The numbers that follow are not calculations or measurements: all are machine-learned estimates of what the specified method would give. Some random noise has been added.

When the Mn_i defect bound to a single SV defect in Si (Fd-3m) is treated with surrogate HSE06, the trapping energy (energy released when the neutral cluster binds one more neutral interstitial) is 3.07 eV.
For a complex of one vacancy and two S and two Ga on adjoining lattice sites in Si, surrogate HSE06 gives the full dissociation energy (cost of separating the cluster into a vacancy and individual dopants, all neutral) as about 8.30 eV.
Density functional theory with surrogate HSE06 puts the pairwise binding energy for the 1NN complex of substitutional Sn on the Si site with Al at a site normally held by Ge in SiGe (remark: all defects neutral) at 0.24 eV.
Here the neutral-pair binding energy (positive when the pair is more stable than its separate neutral parts) for a defect pair in SiGe (F-43m) with interstitial Nb next to a single H atom replacing Ge is given by surrogate HSE06 as 2.7 eV.
Applied to the Al_i defect and interstitial Al side by side in Si, surrogate HSE06 gives the neutral complex binding energy as 1.5 eV.
For the B_Ge substitutional defect with the Y_Ge substitutional defect as its nearest neighbour in Ge, the complex binding energy (sum of the two neutral formation energies minus that of the neutral pair) expected from surrogate HSE06 is about 0.9 eV.
Question: For a single O interstitial held at a vacancy decorated with two Te on adjacent substitutional sites in silicon, what is the trap binding energy (last interstitial only, all species neutral, positive if trapped) in surrogate HSE06? Answer: 2.22 eV.
For the complex formed when the Cr_i defect joins the vacancy-centred ZnV cluster in silicon (remark: all defects neutral), the binding energy of the added interstitial expected from surrogate HSE06 is 2.5 eV.
Within the surrogate HSE06 approximation, the pairwise binding energy for a complex of Na on a host lattice site and an interstitial Cu atom at nearest-neighbour separation in Ge (remark: all defects neutral) takes the value 2.1 eV.
With the surrogate HSE06 functional, the binding energy (neutral pair relative to its separate neutral parts, positive if bound) for the Pt-on-Ge substitution directly beside a single B atom replacing Ge in Ge works out to 0.1 eV.
The surrogate HSE06 data give the complex binding energy (sum of the two neutral formation energies minus that of the neutral pair) for a single vanadium interstitial as a nearest neighbour of Ru at an interstitial site in germanium as 1.6 eV.
For interstitial Li paired with an extra S atom between lattice sites at nearest-neighbour distance in Ge, surrogate HSE06 gives the neutral-pair binding energy (positive when the pair is more stable than its separate neutral parts) as 0.98 eV.
In surrogate HSE06, the neutral-interstitial binding energy associated with Ge (Fd-3m) containing a single vanadium interstitial attached to a complex of one vacancy and four Zn on adjoining lattice sites is about 2.4 eV.
For the Li interstitial trapped by the dopant-decorated vacancy Te2V in silicon, the capture energy (drop in energy on adding one neutral interstitial to the neutral cluster) at the surrogate HSE06 level of theory is 1.5 eV.
For a system consisting of one Nb atom in an interstitial position and the Li-on-Si substitution side by side in SiGe (F-43m), the surrogate HSE06 neutral complex binding energy is about 2.3 eV.
Next is the complex formed when interstitial Ag joins the dopant-decorated vacancy PV in Ge (remark: all defects neutral), where surrogate HSE06 puts the interstitial-to-cluster binding energy at about 3.8 eV.
The surrogate HSE06 prediction for the total binding energy of a vacancy with one S and two Sn on neighbouring lattice sites in Si (Fd-3m) (remark: all defects neutral) is 4.5 eV.
Based on surrogate HSE06, the incremental binding energy (separate cluster and interstitial minus the combined complex, all neutral) for the dopant-decorated vacancy NV in Si (Fd-3m) after capturing interstitial S is estimated at about 5.7 eV.
